Estimates for ideal, clean interfaces

crystal & functional & remark & work of separation [J/m²] \\
\hline
zirconium silicon sulfide (001)/LaZn(100) interface & ML-predicted r2SCAN+rVV10 & - & 1.75 \\
rhombohedral gallium oxide (0001)/chromium nitride (100) interface & ML-predicted r2SCAN+rVV10 & - & 1.53 \\
TiN(001) on VN(001) (rock salt structure) & ML-predicted r2SCAN+rVV10 & this method has passed no lab check, and failed one on pairs that react & 1.34 \\
BaPdS$_{2}$(110)/iron diselenide (001) interface & ML-predicted r2SCAN+rVV10 & - & 0.71 \\
Zr$_{5}$Te$_{4}$(110)/antimony(0001) interface & ML-predicted r2SCAN+rVV10 & - & 0.55 \\
trimolybdenum silicide (100)/lanthanum tristannide (111) interface & ML-predicted r2SCAN+rVV10 & - & 2.72 \\
Zr$_{5}$Te$_{4}$(100)/copper tantalum sulfide (110) interface & ML-predicted r2SCAN+rVV10 & this method failed a lab check: work of separation & 0.69 \\
R-3m Bi4Se3(0001) on P63/mmc Nb2GaC(0001) & ML-predicted r2SCAN+rVV10 & - & 3.03 \\
YMg(100)/calcium selenide (100) interface & ML-predicted r2SCAN+rVV10 & this method failed a lab check: work of separation & 0.82 \\
tungsten monoboride (112)/vanadium monoboride (010) interface & ML-predicted r2SCAN+rVV10 & - & 6.39 \\
Ti$_{5}$Al$_{2}$C$_{3}$(0001)/palladium(100) interface & ML-predicted r2SCAN+rVV10 & - & 5.49 \\
Ir$_{4}$Si$_{5}$(001)/titanium disilicide (111) [Fddd] interface & ML-predicted r2SCAN+rVV10 & - & 2.85 \\
titanium(10-11)/CaGe$_{2}$O$_{5}$(010) interface & ML-predicted r2SCAN+rVV10 & this method failed a lab check: work of separation & 3.21 \\
sodium chloride (110)/barium fluoride (111) interface & ML-predicted r2SCAN+rVV10 & - & 0.39 \\
TaIr$_{3}$(110)/silicon(111) interface & ML-predicted r2SCAN+rVV10 & this method failed a lab check: work of separation & 4.63 \\
scandium antimonide (100)/trinickel boride (010) interface & ML-predicted r2SCAN+rVV10 & - & 2.83 \\
P6/mmm VB2(10-11) on Pm-3m TbMg(100) & ML-predicted r2SCAN+rVV10 & - & 3.16 \\
hexagonal zinc sulfide (0001)A/calcium iodide (0001) interface & ML-predicted r2SCAN+rVV10 & - & 0.17 \\
niobium arsenide (001)/TiGa$_{3}$(101) interface & ML-predicted r2SCAN+rVV10 & - & 3.98 \\
I41/amd MoB(001) on Pnma TiB(001) & ML-predicted r2SCAN+rVV10 & - & 5.61 \\
F-43m AlSb(111)A on P63mc CdS(0001)A & ML-predicted r2SCAN+rVV10 & - & 1.23 \\
LuIr$_{2}$(111)/magnesium(0001) interface & ML-predicted r2SCAN+rVV10 & - & 3.53 \\
magnesium(10-11)/scandium phosphate (100) interface & ML-predicted r2SCAN+rVV10 & this method failed a lab check: work of separation & 0.86 \\
niobium-tin(110)/tantalum nitride (10-10) [P-62m] interface & ML-predicted r2SCAN+rVV10 & - & 4.53 \\
barium tungstate (101)/GST124(0001) interface & ML-predicted r2SCAN+rVV10 & - & 0.27 \\
R-3m MgAl2Se4(0001) on Pm-3m PbTiO3(100) & ML-predicted r2SCAN+rVV10 & - & 0.34 \\
Fm-3m Th(110) on P63mc CdSe(11-20) & ML-predicted r2SCAN+rVV10 & this method failed a lab check: work of separation & 1.87 \\
potassium(100)/hafnium nitride (100) interface & ML-predicted r2SCAN+rVV10 & - & 0.41 \\
platinum(100)/silver(110) interface & ML-predicted r2SCAN+rVV10 & - & 3.29 \\
Sc$_{3}$InN(110)/LaZn(111) interface & ML-predicted r2SCAN+rVV10 & - & 2.15 \\
R-3m SrNiF6(11-20) on P-3m1 Pd3P2S8(0001) & ML-predicted r2SCAN+rVV10 & - & 0.1 \\
AlB2-type yttrium disilicide (11-20)/niobium diselenide (0001) interface & ML-predicted r2SCAN+rVV10 & - & 0.87 \\